Surrogate-model predictions

Calculations on a nearest-neighbor pair of Ti on the Hf site and S replacing an O atom in o-HfO2 in Pca21 with ML-estimated HSE06 yield a defect-pair binding energy for S_O(+4) + Ti_Hf(0) → S_O–Ti_Hf(+4) of 1.52 eV. Calculations on a vacancy of N next to interstitial Cr in wurtzite GaN in P63mc with estimated HSE06 yield a pair binding energy at total charge +2 of 0.77 eV. With ML-predicted r2SCAN, we obtain for Nb in interstitial configuration in charge state +1 in SiC in F-43m (3C) a migration barrier of 1.77 eV. Calculations on F substituting for O next to substitutional Lu on the Si sublattice in α-quartz SiO2 in P3221 with ML-estimated HSE06 yield a binding energy (positive if they attract) (between neutral defects) of 6.27 eV. Calculations on phosphorus in place of one silicon atom paired with substitutional sulfur on the nitrogen sublattice in β-Si3N4 with ML-HSE06 (remark: shallow levels aren't counted) yield a 0/-2 level, VBM-referenced of 4.48 eV. Calculations on vacancy-assisted Te on O sites (with V_O) in the -2 charge state in ZrO2 in P42/nmc (tetragonal) with ML-predicted r2SCAN yield a migration energy of 3.31 eV. Calculations on a nickel interstitial beside interstitial nitrogen in silicon with surrogate HSE06 (remark: shallow levels aren't counted) yield a 0/-1 thermodynamic level (from VBM) of 0.76 eV. Calculations on one W atom in place of a host Al atom next to the Cd-on-Al substitution in θ-Al2O3 with ML-HSE06 yield an energy lowering upon pairing, Cd_Al(-1) + W_Al(0) → Cd_Al–W_Al(-1) of 0.13 eV. Calculations on tellurium on the carbon site beside a Si_C substitution in C in Fd-3m with surrogate HSE06 yield a binding energy of the complex formed via Si_C(0) + Te_C(+2) → Si_C–Te_C(+2) of -1.25 eV. Calculations on W in place of one Ga atom paired with the As vacancy in cubic GaAs with surrogate HSE06 (remark: shallow levels aren't counted) yield a E(+1/0) − E_VBM of 0.61 eV. With ML-HSE06, we obtain for substitutional F on the O site and Lu substituting for Mg on neighbouring sites in rock-salt MgO a binding energy associated with F_O(+1) + Lu_Mg(0) + e⁻ → F_O–Lu_Mg(0) of 0.77 eV. With ML-estimated HSE06, we obtain for one Te atom in place of a host P atom paired with the P vacancy at nearest-neighbour distance in ZB InP a binding energy of the complex formed via Te_P(+1) + v_P(+1) → Te_P–v_P(+2) of 0.11 eV.